# ML estimates for possibly hypothetical materials

ML-r2SCAN+rVV10 gives the Y(101̄0)/WSSe monolayer (Se side down) contact an unrelaxed W_sep of 1.39 J/m2.